Rough figures, taken from calculations and perturbed at random

At the approximate DFT-HSE06 level, the silicon vacancy paired with vanadium incorporated on the silicon sublattice in 4H-silicon carbide (remark: vanadium_Si–v_Si(+1) can rearrange into a lower defect; vanadium_Si–v_Si can rearrange into a lower defect; v_Si can rearrange into a lower defect) shows a binding energy Eb (> 0 is attractive) for p-type limit, EF = Ev of -0.2 eV.

According to approximate DFT-HSE06, germanium incorporated on the aluminum sublattice paired with germanium incorporated on the aluminum sublattice (GeAl–GeAl) in aluminum nitride (AlN) has a binding energy Eb (> 0 is attractive) for (Ge_Al-Ge_Al)^{0} formed from Ge_Al^{-1} + Ge_Al^{+1} of 0.85 eV.

At the approximate DFT-HSE06 level, yttrium incorporated on the aluminum sublattice paired with lanthanum incorporated on the aluminum sublattice (YAl–LaAl) in α-aluminum oxide (R-3c) shows a binding energy Eb (> 0 is attractive) for neutral pair from neutral constituents of 0.13 eV.

At the approximate DFT-HSE06 level, tungsten incorporated on the hafnium sublattice paired with strontium incorporated on the hafnium sublattice (WHf–SrHf) in baddeleyite-type hafnia shows a (-3/-2) charge transition level above the VBM of 5.44 eV.

According to approximate DFT-HSE06, hydrogen in an interstitial position paired with magnesium incorporated on the gallium sublattice (H_i–Mg_Ga) in gallium nitride (GaN) has a binding energy Eb (> 0 is attractive) for neutral pair from neutral constituents of 3.85 eV.

At the approximate DFT-HSE06 level, Ge on Ga's site next to interstitial H in beta-Ga2O3 (C2/m) shows a binding energy Eb (> 0 is attractive) for (Ge_Ga-H_i)^{+2} formed from Ge_Ga^{+1} + H_i^{+1} of -0.58 eV.

At the approximate DFT-HSE06 level, Fe migration by the interstitial mechanism in HfZrO4 (Pc) (ordered ferroelectric, charge +3, unpaired electrons: 1) (remark: If the spin changes on the way, to 3 unpaired electrons, the barrier in r2SCAN in the smaller cell could be as low as 2.37 eV; If the spin changes on the way, to 5 unpaired electrons, the barrier in r2SCAN could be as low as 2.23 eV; If the spin changes on the way, to 5 unpaired electrons, the barrier in HSE06 could be as low as 2.06 eV) shows a migration barrier along [1 0 0] of 3.65 eV.

According to approximate DFT-HSE06, Ti on Hf's site next to a vacancy of O in HfSiO4 (I41/amd) (remark: some electrons of Ti_Hf–v_O(-3) may be the host's own) has a (-3/-2) charge transition level above the VBM of 6.53 eV.